| Compound | Space group | System | Method | Ionization potential [eV] |
|---|---|---|---|---|
| (100) alpha-strontium aluminate surface | - | - | ML-r²SCAN | 5.23 |
| Tl2ZnGeS4 | I-42m | (001) surface | ML-r²SCAN | 4.93 |